| Crystal | Space group | Theory | Static dielectric constant |
|---|---|---|---|
| Sn3S7 | C2/c | ML-r2SCAN+U and HSE06 | 12.5 |
| SrGeV2O8 | C2/m | ML-PBE0 | 10.3 |
| ScSmCa3O6 | R-3c | ML-r2SCAN+U and HSE06 | 23.2 |
| SnCd3I2 | Cmce | ML-r2SCAN+rVV10 | 13.9 |
| ErNa3I6 | C222_1 | ML-r2SCAN+rVV10 | 7.2 |
| VHf16SrO35 | I-4 | ML-r²SCAN | 25.7 |
| TlYS3 | Immm | ML-HSE | 20.1 |
| Be4O3Se | I-42m | ML-r²SCAN | 7.6 |
| GaInMgSe4 | Cm | ML-r²SCAN | 10.0 |
| YRbO2 | R-3m | ML-r²SCAN | 14.2 |
| Ba6SnGeS4O4 | P-1 | ML-r²SCAN | 17.5 |
| HfCu6O8 | Fm-3m | ML-r2SCAN+U and HSE06 | 9.5 |
| DyPrSe3 | Cmcm | ML-r2SCAN and r2SCAN+rVV10 | 18.1 |
| InLi4SbO6 | C2 | ML-r²SCAN | 16.4 |
| Sn4Bi2O11 | C2/c | ML-r2SCANh | 20.8 |
| Ba5As2O2 | Fmmm | ML-r²SCAN | 33.0 |
| Mo2FeK3O9 | Cmcm | ML-r²SCAN | 10.0 |
| SnTi2Y4O12 | R-3 | ML-r²SCAN | 31.5 |
| NaYZn2S4 | P-3m1 | ML-r2SCAN and r2SCAN+rVV10 | 11.1 |
| lanthanum zirconate (La2Zr2O7) | P2_1 | ML-r²SCAN | 33.1 |
| VScSrRb2Se3S4 | P23 | ML-r2SCAN and r2SCAN+rVV10 | 10.4 |
| germanium disulfide (GeS2) | P6_3/mmc | ML-r2SCAN and r2SCAN+rVV10 | 14.0 |
| MgGeO2F2 | Pc | ML-r2SCANh | 8.5 |
| CaSr3PoSbN | Cmcm | ML-r2SCAN and r2SCAN+rVV10 | 18.4 |